Neural-network predictions for materials that may not exist (not simulated directly):

Task: estimate the ML-r²SCAN+rVV10 result for a Zn(0001)/NiGe(111) stack (remark: this method failed a lab check).
Answer: reversible work per unit area to separate the interface into two free surfaces 1.6 J m⁻²